Estimates, from a fitted model

Each compound, then its ML-estimated transverse sound velocity [km/s]
Ca2ZnSb2 (P6_3/mmc, No. 194) is 2.36
TiSi2CdNi2 (F-43m, No. 216) is 3.37
In0.832Ag0.0312Pd0.856Au0.2808 is 1.79
CrP3Pb2Se2O17 is 2.49
DyMo2 is 2.15
Rb0.94Cs0.06F (Fm-3m, No. 225) is 1.82
SrSc3O is 3.49
Nd10Bi8O27 is 2.21
Ti2CTe is 3.65
GaGeTe3 is 1.64
SiAgS2 is 2.02
I3N is 1.12
Au0.2Ta0.8 is 2.19
EuBr3 (P63/m) is 1.45
SrC is 2.32
YTiSb (F-43m, No. 216) is 2.53
LuBr3 is 1.38
Ba3YbH3Br6 is 1.72
Sr3Zn6Cr2Sb10 is 2.03
Ba0.92Sn5.16Sb6.84Pd4 (Im-3, No. 204) is 2.10
Dy0.2Gd0.8 (P6_3/mmc, No. 194) is 1.69
PtSeS is 1.95
Be2Sn2AsP3 is 3.35
B6Co21As2 is 3.10